Learned estimates of DFT results for possibly hypothetical materials (not simulated directly):

trigonal Mg₂Na₁₄O₉ (space group #147), Hᵢ | ML-r2SCAN with HSE06 band edges (remark: further charges may be stable) | charge-state transition level (+/0) referenced to the VBM 3.10 eV